| Formula | Space group | Functional | Remark | Result |
|---|---|---|---|---|
| In0.25Ga0.75As0.625Sb0.375/GaSb on InSb(110) | - | ML-HSE06+SOC | this method failed a lab check | electron barrier from the first layer into the second 0.62 eV |
| Sr on amorphous HfSiO4 | - | ML-r2SCAN meta-GGA | a learned potential made the glass | unrelaxed work of separation 2.68 J/m² |
| NaBiSe2 | #227 | ML-r2SCAN meta-GGA | - | electronic permittivity 9.2 |
| a-SiO2–LaTi interface | - | ML-r2SCAN meta-GGA | a learned potential made the glass; this method failed a lab check | effective work function 3.08 eV |